Estimated by a model fitted to DFT

Q: What does surrogate r2SCAN+rVV10 give for CaCrO4(110) [I4_1/amd] with a Ti2O(01-11) [P-3m1] overlayer (remark: this method failed a lab check: work of separation)?
A: The work of separation is 2.43 J/m².